Approximate values from a learned model for materials that may not exist

According to ML-r²SCAN, Nb6RhAl (I4/mmm) has an imaginary part of the interband dielectric function at 0.5 eV of 111.

At the ML-r²SCAN+rVV10 level, Ca9ScAl4O2 (P-62m) shows an imaginary part of the interband dielectric function at 0.5 eV of 24.

At the ML-r²SCAN level, NiAg5Ga2 (Pbam) shows an imaginary part of the interband dielectric function at 0.5 eV of 86.

According to ML-r²SCAN, La6MgAl5 (Cmmm) has an imaginary part of the interband dielectric function at 0.5 eV of 17.

At the ML-r²SCAN level, WZrB (Fmmm) shows an imaginary part of the interband dielectric function at 0.5 eV of 50.

At the ML-r²SCAN level, Sr4Pd2In5 (P2/m) shows an imaginary part of the interband dielectric function at 0.5 eV of 77.

At the ML-r²SCAN level, La5Ni2Ge (I4/mcm) shows an imaginary part of the interband dielectric function at 0.5 eV of 84.

According to ML-r²SCAN+rVV10, BaHf4S8 (R-3m) has an imaginary part of the interband dielectric function at 0.5 eV of 3.0.